Task: estimate the ML-DFT-r2SCAN result for PrCuSn (space group P6<sub>3</sub>/mmc).
Answer: elastic stiffness C44 50.8 GPa

Task: estimate the ML-r²SCAN shifted to the HSE06 gap result for Ba<sub>4</sub>PtO<sub>6</sub> (space group R-3c).
Answer: RI at 589 nm (polarization ⊥ c) 2.16